Learned estimates of DFT results for possibly hypothetical materials (not first-principles results):

We ran ML-r2SCAN+rVV10 on Rb₂CoAlS₄ [Fddd, no. 70] and found that its me* (DOS) is 8.0 m₀.